These calculated values have been blurred a little, so none is exact

crystal; system; functional; remark; result
α-Al2O3; C at an Al site paired with substitutional Ga on the Al sublattice; approximate HSE06; "C_Al–Ga_Al(-4) has rearranged away from the named sites; the host may rearrange around C_Al–Ga_Al(-4); C_Al–Ga_Al(-4) may not be converged; the host may rearrange around C_Al(-3)"; binding energy (positive if they attract) (C_Al(-3) + Ga_Al(-1) → C_Al–Ga_Al(-4)) 2.46 eV
α-quartz SiO2; F_O-H_i pair; approximate HSE06; -; binding energy of the complex formed via F_O(+1) + H_i(-1) → F_O–H_i(0) 3.37 eV
zinc-blende GaAs; As on Ga's site next to Ga on As's site; approximate HSE06; -; complex binding energy with E_F at the conduction band's bottom 1.78 eV
cubic GaSb; Be on the Ga sublattice paired with a vacancy left by a missing Ga atom at nearest-neighbour distance; approximate HSE06; Be_Ga–v_Ga(-1) may not be converged; defect-pair binding energy for Be_Ga(-1) + v_Ga(-1) + h⁺ → Be_Ga–v_Ga(-1) 0.13 eV